crystal  theory  remark  result
GaSb/Cd$_{0.4375}$Mg$_{0.5625}$Se heterojunction, coherently strained to (110)-oriented InAs  ML-HSE06 with spin–orbit coupling  this method failed a lab check  conduction band offset E$_{c}$(Cd$_{0.4375}$Mg$_{0.5625}$Se) − E$_{c}$(GaSb) -0.28 eV
Hg$_{0.0625}$Zn$_{0.9375}$S$_{0.1875}$Te$_{0.8125}$/In$_{0.4375}$Ga$_{0.5625}$As heterojunction, coherently strained to (001)-oriented InP  ML-HSE06 with spin–orbit coupling  this method failed a lab check  conduction band offset E$_{c}$(In$_{0.4375}$Ga$_{0.5625}$As) − E$_{c}$(Hg$_{0.0625}$Zn$_{0.9375}$S$_{0.1875}$Te$_{0.8125}$) -0.98 eV
In$_{0.4375}$Al$_{0.25}$Ga$_{0.3125}$As$_{0.625}$P$_{0.375}$/In$_{0.6875}$Al$_{0.3125}$P heterojunction, coherently strained to (001)-oriented InP  ML-HSE06 with spin–orbit coupling  this method failed a lab check  conduction band offset E$_{c}$(In$_{0.6875}$Al$_{0.3125}$P) − E$_{c}$(In$_{0.4375}$Al$_{0.25}$Ga$_{0.3125}$As$_{0.625}$P$_{0.375}$) 0.29 eV
InAs/Al$_{0.625}$Ga$_{0.375}$As$_{0.4375}$Sb$_{0.5625}$ heterojunction, coherently strained to (001)-oriented Zn$_{0.75}$Cd$_{0.25}$Te  ML-HSE06 with spin–orbit coupling  this method failed a lab check  conduction band offset E$_{c}$(Al$_{0.625}$Ga$_{0.375}$As$_{0.4375}$Sb$_{0.5625}$) − E$_{c}$(InAs) 1.12 eV
In$_{0.5625}$Ga$_{0.4375}$As$_{0.0625}$Sb$_{0.9375}$/In$_{0.1875}$Al$_{0.8125}$As$_{0.5}$Sb$_{0.5}$ heterojunction, coherently strained to (001)-oriented In$_{0.875}$Al$_{0.125}$As  ML-HSE06 with spin–orbit coupling  this method failed a lab check  conduction band offset E$_{c}$(In$_{0.1875}$Al$_{0.8125}$As$_{0.5}$Sb$_{0.5}$) − E$_{c}$(In$_{0.5625}$Ga$_{0.4375}$As$_{0.0625}$Sb$_{0.9375}$) 0.44 eV
Si$_{0.25}$Ge$_{0.75}$/Si$_{0.6875}$Ge$_{0.3125}$ heterojunction, coherently strained to (001)-oriented Si  ML-HSE06 with spin–orbit coupling  this method failed a lab check  conduction band offset E$_{c}$(Si$_{0.6875}$Ge$_{0.3125}$) − E$_{c}$(Si$_{0.25}$Ge$_{0.75}$) -0.17 eV
Al$_{0.125}$Ga$_{0.875}$As$_{0.5}$P$_{0.5}$/Al$_{0.25}$Ga$_{0.75}$As heterojunction, coherently strained to (001)-oriented In$_{0.25}$Ga$_{0.75}$P  ML-HSE06 with spin–orbit coupling  this method failed a lab check  conduction band offset E$_{c}$(Al$_{0.25}$Ga$_{0.75}$As) − E$_{c}$(Al$_{0.125}$Ga$_{0.875}$As$_{0.5}$P$_{0.5}$) -0.06 eV
InAs/In$_{0.9375}$Ga$_{0.0625}$As$_{0.3125}$P$_{0.6875}$ heterojunction, coherently strained to (110)-oriented InAs$_{0.9375}$P$_{0.0625}$  ML-HSE06 with spin–orbit coupling  this method failed a lab check  conduction band offset E$_{c}$(In$_{0.9375}$Ga$_{0.0625}$As$_{0.3125}$P$_{0.6875}$) − E$_{c}$(InAs) 0.16 eV
In$_{0.0625}$Ga$_{0.9375}$As$_{0.6875}$Sb$_{0.3125}$/GaAs$_{0.5}$Sb$_{0.5}$ heterojunction, coherently strained to (001)-oriented In$_{0.9375}$Ga$_{0.0625}$P  ML-HSE06 with spin–orbit coupling  this method failed a lab check  conduction band offset E$_{c}$(GaAs$_{0.5}$Sb$_{0.5}$) − E$_{c}$(In$_{0.0625}$Ga$_{0.9375}$As$_{0.6875}$Sb$_{0.3125}$) 0.19 eV
CdSe/Al$_{0.75}$Ga$_{0.25}$As$_{0.1875}$Sb$_{0.8125}$ heterojunction, coherently strained to (001)-oriented GaSb  ML-HSE06 with spin–orbit coupling  this method failed a lab check  conduction band offset E$_{c}$(Al$_{0.75}$Ga$_{0.25}$As$_{0.1875}$Sb$_{0.8125}$) − E$_{c}$(CdSe) 1.18 eV
MgSe/Cd$_{0.8125}$Mg$_{0.1875}$S$_{0.9375}$Se$_{0.0625}$ heterojunction, coherently strained to (001)-oriented ZnTe  ML-HSE06 with spin–orbit coupling  this method failed a lab check  conduction band offset E$_{c}$(Cd$_{0.8125}$Mg$_{0.1875}$S$_{0.9375}$Se$_{0.0625}$) − E$_{c}$(MgSe) -0.98 eV
In$_{0.1875}$Al$_{0.8125}$As/In$_{0.375}$Ga$_{0.625}$As$_{0.625}$P$_{0.375}$ heterojunction, coherently strained to (001)-oriented InP  ML-HSE06 with spin–orbit coupling  this method failed a lab check  conduction band offset E$_{c}$(In$_{0.375}$Ga$_{0.625}$As$_{0.625}$P$_{0.375}$) − E$_{c}$(In$_{0.1875}$Al$_{0.8125}$As) -0.56 eV
GaAs$_{0.6875}$P$_{0.3125}$/GaAs$_{0.875}$Sb$_{0.125}$ heterojunction, coherently strained to (001)-oriented Al$_{0.8125}$Ga$_{0.1875}$P  ML-HSE06 with spin–orbit coupling  this method failed a lab check  conduction band offset E$_{c}$(GaAs$_{0.875}$Sb$_{0.125}$) − E$_{c}$(GaAs$_{0.6875}$P$_{0.3125}$) -0.20 eV
Mg$_{0.3125}$Zn$_{0.6875}$O/Al$_{0.8125}$Ga$_{0.1875}$N heterojunction, coherently strained to (0001)-oriented GaN  ML-HSE06 with spin–orbit coupling  this method failed a lab check  conduction band offset E$_{c}$(Al$_{0.8125}$Ga$_{0.1875}$N) − E$_{c}$(Mg$_{0.3125}$Zn$_{0.6875}$O) 0.97 eV
GaAs$_{0.3125}$P$_{0.6875}$/Si$_{0.03125}$Ge$_{0.96875}$ heterojunction, coherently strained to (001)-oriented Si  ML-HSE06 with spin–orbit coupling  this method failed a lab check  conduction band offset E$_{c}$(Si$_{0.03125}$Ge$_{0.96875}$) − E$_{c}$(GaAs$_{0.3125}$P$_{0.6875}$) -0.10 eV
AlAs$_{0.4375}$P$_{0.5625}$/AlP heterojunction, coherently strained to (110)-oriented GaAs  ML-HSE06 with spin–orbit coupling  this method failed a lab check  conduction band offset E$_{c}$(AlP) − E$_{c}$(AlAs$_{0.4375}$P$_{0.5625}$) -0.14 eV
In0.125Ga0.875As/ZnS0.25Se0.5625Te0.1875 on AlAs0.9375P0.0625(001)  ML-HSE06 with spin–orbit coupling  this method failed a lab check  conduction band offset E$_{c}$(ZnS$_{0.25}$Se$_{0.5625}$Te$_{0.1875}$) − E$_{c}$(In$_{0.125}$Ga$_{0.875}$As) 0.30 eV
Al0.0625Ga0.9375N/In0.0625Al0.9375As on Al0.25Ga0.75N(0001)  ML-HSE06 with spin–orbit coupling  this method failed a lab check  conduction band offset E$_{c}$(In$_{0.0625}$Al$_{0.9375}$As) − E$_{c}$(Al$_{0.0625}$Ga$_{0.9375}$N) 0.00 eV
Al$_{0.4375}$Ga$_{0.5625}$As$_{0.5625}$P$_{0.4375}$/Al$_{0.25}$Ga$_{0.75}$As$_{0.625}$Sb$_{0.375}$ heterojunction, coherently strained to (001)-oriented In$_{0.25}$Ga$_{0.75}$As  ML-HSE06 with spin–orbit coupling  this method failed a lab check  conduction band offset E$_{c}$(Al$_{0.25}$Ga$_{0.75}$As$_{0.625}$Sb$_{0.375}$) − E$_{c}$(Al$_{0.4375}$Ga$_{0.5625}$As$_{0.5625}$P$_{0.4375}$) 0.12 eV
Al$_{0.125}$Ga$_{0.875}$Sb/AlAs$_{0.1875}$Sb$_{0.8125}$ heterojunction, coherently strained to (001)-oriented In$_{0.5625}$Al$_{0.4375}$P  ML-HSE06 with spin–orbit coupling  this method failed a lab check  conduction band offset E$_{c}$(AlAs$_{0.1875}$Sb$_{0.8125}$) − E$_{c}$(Al$_{0.125}$Ga$_{0.875}$Sb) -0.18 eV
MgS/Si heterojunction, coherently strained to (110)-oriented GaAs  ML-HSE06 with spin–orbit coupling  this method failed a lab check  conduction band offset E$_{c}$(Si) − E$_{c}$(MgS) -0.65 eV
In$_{0.3125}$Ga$_{0.6875}$As$_{0.125}$Sb$_{0.875}$/Al$_{0.25}$Ga$_{0.75}$As$_{0.125}$Sb$_{0.875}$ heterojunction, coherently strained to (001)-oriented InP  ML-HSE06 with spin–orbit coupling  this method failed a lab check  conduction band offset E$_{c}$(Al$_{0.25}$Ga$_{0.75}$As$_{0.125}$Sb$_{0.875}$) − E$_{c}$(In$_{0.3125}$Ga$_{0.6875}$As$_{0.125}$Sb$_{0.875}$) 0.31 eV
ZnSe$_{0.25}$Te$_{0.75}$/Al$_{0.3125}$Ga$_{0.6875}$P$_{0.125}$Sb$_{0.875}$ heterojunction, coherently strained to (110)-oriented InAs  ML-HSE06 with spin–orbit coupling  this method failed a lab check  conduction band offset E$_{c}$(Al$_{0.3125}$Ga$_{0.6875}$P$_{0.125}$Sb$_{0.875}$) − E$_{c}$(ZnSe$_{0.25}$Te$_{0.75}$) 0.00 eV
AlN/In$_{0.5}$Al$_{0.25}$Ga$_{0.25}$P heterojunction, coherently strained to (110)-oriented Ge  ML-HSE06 with spin–orbit coupling  this method failed a lab check  conduction band offset E$_{c}$(In$_{0.5}$Al$_{0.25}$Ga$_{0.25}$P) − E$_{c}$(AlN) -0.72 eV
GaSb/GaAs$_{0.125}$Sb$_{0.875}$ heterojunction, coherently strained to (001)-oriented ZnTe  ML-HSE06 with spin–orbit coupling  this method failed a lab check  conduction band offset E$_{c}$(GaAs$_{0.125}$Sb$_{0.875}$) − E$_{c}$(GaSb) -0.16 eV
InP/ZnSe heterojunction, coherently strained to (001)-oriented In$_{0.5}$Al$_{0.5}$As  ML-HSE06 with spin–orbit coupling  this method failed a lab check  conduction band offset E$_{c}$(ZnSe) − E$_{c}$(InP) 0.29 eV
In$_{0.5}$Ga$_{0.5}$P/GaP heterojunction, coherently strained to (001)-oriented GaAs  ML-HSE06 with spin–orbit coupling  this method failed a lab check  conduction band offset E$_{c}$(GaP) − E$_{c}$(In$_{0.5}$Ga$_{0.5}$P) -0.16 eV
Al0.4375Ga0.5625As0.4375Sb0.5625/MgSe on InP(001)  ML-HSE06 with spin–orbit coupling  this method failed a lab check  conduction band offset E$_{c}$(MgSe) − E$_{c}$(Al$_{0.4375}$Ga$_{0.5625}$As$_{0.4375}$Sb$_{0.5625}$) -0.06 eV
In$_{0.3125}$Ga$_{0.6875}$As$_{0.75}$Sb$_{0.25}$/In$_{0.0625}$Al$_{0.9375}$As$_{0.25}$Sb$_{0.75}$ heterojunction, coherently strained to (001)-oriented GaSb  ML-HSE06 with spin–orbit coupling  this method failed a lab check  conduction band offset E$_{c}$(In$_{0.0625}$Al$_{0.9375}$As$_{0.25}$Sb$_{0.75}$) − E$_{c}$(In$_{0.3125}$Ga$_{0.6875}$As$_{0.75}$Sb$_{0.25}$) 1.08 eV
InAs0.9375Sb0.0625/AlAs0.375Sb0.625 on In0.6875Ga0.3125As(001)  ML-HSE06 with spin–orbit coupling  this method failed a lab check  conduction band offset E$_{c}$(AlAs$_{0.375}$Sb$_{0.625}$) − E$_{c}$(InAs$_{0.9375}$Sb$_{0.0625}$) 1.15 eV
Si$_{0.09375}$Ge$_{0.84375}$Sn$_{0.0625}$/Al$_{0.6875}$Ga$_{0.3125}$As$_{0.875}$P$_{0.125}$ heterojunction, coherently strained to (001)-oriented Si  ML-HSE06 with spin–orbit coupling  this method failed a lab check  conduction band offset E$_{c}$(Al$_{0.6875}$Ga$_{0.3125}$As$_{0.875}$P$_{0.125}$) − E$_{c}$(Si$_{0.09375}$Ge$_{0.84375}$Sn$_{0.0625}$) -0.05 eV
Al$_{0.1875}$Ga$_{0.8125}$As/Hg$_{0.3125}$Zn$_{0.6875}$S heterojunction, coherently strained to (110)-oriented GaP  ML-HSE06 with spin–orbit coupling  this method failed a lab check  conduction band offset E$_{c}$(Hg$_{0.3125}$Zn$_{0.6875}$S) − E$_{c}$(Al$_{0.1875}$Ga$_{0.8125}$As) -0.45 eV